Neural-network predictions for materials that may not exist (not first-principles results).

Calculations on a film of Pt (001) on TiAl-terminated Ti3AlC (001) with ML-r²SCAN+rVV10 (remark: this method failed a lab check) yield a separation work of 5.29 J/m².